Neural-network predictions for known or invented materials (not calculations):

Q: What does ML-HSE06 + SOC give for the GaAs–In0.1875Al0.8125As heterointerface, pseudomorphic on GaAs0.34P0.66(110)?
A: The estimated band gap of the second layer is 1.3 eV.

Q: What does ML-HSE06 + SOC give for the ZnSe–In0.125Al0.6875Ga0.1875As0.125P0.875 heterointerface, pseudomorphic on GaAs(110)?
A: The estimated band gap of the second layer is 2.1 eV.

Q: What does ML-HSE06 + SOC give for the Al0.8125Ga0.1875As0.625P0.375–AlP0.3125Sb0.6875 heterointerface, pseudomorphic on GaAs(001)?
A: The estimated band gap of the second layer is 0.9 eV.

Q: What does ML-HSE06 + SOC give for the In0.25Ga0.75N–In0.25Al0.75N heterointerface, pseudomorphic on ZnO(10−10)?
A: The estimated band gap of the second layer is 3.4 eV.

Task: estimate the ML-HSE06 + SOC result for Si0.59375Ge0.28125Sn0.125/Si0.84375Ge0.15625 on Si(001).
Answer: estimated band gap of the second layer 1.0 eV

Task: estimate the ML-HSE06 + SOC result for the In0.125Al0.6875Ga0.1875N–In0.1875Al0.8125N heterointerface, pseudomorphic on ZnO(0001).
Answer: estimated band gap of the second layer 3.8 eV

Task: estimate the ML-HSE06 + SOC result for In0.1875Ga0.8125As/MgS0.6875Se0.3125 on Zn0.5625Cd0.4375S(001).
Answer: estimated band gap of the second layer 3.9 eV

Q: What does ML-HSE06 + SOC give for In0.375Al0.4375Ga0.1875As/In0.4375Al0.5625As0.625P0.375 on InP(001)?
A: The estimated band gap of the second layer is 1.8 eV.

Q: What does ML-HSE06 + SOC give for the AlAs0.3125Sb0.6875–In0.1875Al0.75Ga0.0625As0.8125Sb0.1875 heterointerface, pseudomorphic on In0.5Ga0.5As(001)?
A: The estimated band gap of the second layer is 1.7 eV.

Task: estimate the ML-HSE06 + SOC result for In0.5625Al0.4375As/Hg0.625Mg0.375S on InP(110).
Answer: estimated band gap of the second layer 1.5 eV

Task: estimate the ML-HSE06 + SOC result for the In0.625Al0.375As0.9375Sb0.0625–Al0.25Ga0.75As0.125Sb0.875 heterointerface, pseudomorphic on Zn0.575Cd0.425Se(110).
Answer: estimated band gap of the second layer 0.8 eV

Q: What does ML-HSE06 + SOC give for the Si0.875Sn0.125–Si0.71875Ge0.28125 heterointerface, pseudomorphic on Si0.72Ge0.28(001)?
A: The estimated band gap of the second layer is 1.0 eV.

Q: What does ML-HSE06 + SOC give for the Zn0.5625Cd0.4375Se–Al0.125Ga0.875As0.1875Sb0.8125 heterointerface, pseudomorphic on InP(001)?
A: The estimated band gap of the second layer is 0.8 eV.

Task: estimate the ML-HSE06 + SOC result for the In0.875Al0.125As–In0.8125Al0.0625Ga0.125As heterointerface, pseudomorphic on GaAs(001).
Answer: estimated band gap of the second layer 0.57 eV

Q: What does ML-HSE06 + SOC give for the Al0.25Ga0.75As0.8125P0.1875–In0.0625Ga0.9375As0.875Sb0.125 heterointerface, pseudomorphic on GaAs(110)?
A: The estimated band gap of the second layer is 1.0 eV.

Task: estimate the ML-HSE06 + SOC result for the GaAs–In0.0625Al0.9375As0.3125P0.6875 heterointerface, pseudomorphic on GaAs(001).
Answer: estimated band gap of the second layer 1.9 eV

Task: estimate the ML-HSE06 + SOC result for the Si0.09375Ge0.90625–Si0.90625Sn0.09375 heterointerface, pseudomorphic on Si0.75Ge0.25(001).
Answer: estimated band gap of the second layer 0.8 eV

Q: What does ML-HSE06 + SOC give for AlAs/In0.6875Ga0.3125As0.3125P0.6875 on InP(110)?
A: The estimated band gap of the second layer is 1.0 eV.

Task: estimate the ML-HSE06 + SOC result for In0.0625Ga0.9375As/In0.625Ga0.375As on Si0.95Ge0.05(110).
Answer: estimated band gap of the second layer 0.39 eV

Q: What does ML-HSE06 + SOC give for the InP0.75Sb0.25–AlAs heterointerface, pseudomorphic on In0.9375Al0.0625As(001)?
A: The estimated band gap of the second layer is 1.2 eV.

Q: What does ML-HSE06 + SOC give for the In0.5625Al0.3125Ga0.125As–In0.4375Al0.5625As heterointerface, pseudomorphic on InSb(001)?
A: The estimated band gap of the second layer is 0.28 eV.

Task: estimate the ML-HSE06 + SOC result for the Zn0.5625Cd0.4375Se–AlAs0.875Sb0.125 heterointerface, pseudomorphic on In0.5625Al0.4375P(001).
Answer: estimated band gap of the second layer 1.7 eV

Task: estimate the ML-HSE06 + SOC result for Si0.90625Ge0.03125Sn0.0625/Si0.84375Ge0.15625 on Si0.5Ge0.5(001).
Answer: estimated band gap of the second layer 0.8 eV

Q: What does ML-HSE06 + SOC give for AlP0.875Sb0.125/GaAs0.875P0.125 on GaAs(001)?
A: The estimated band gap of the second layer is 1.4 eV.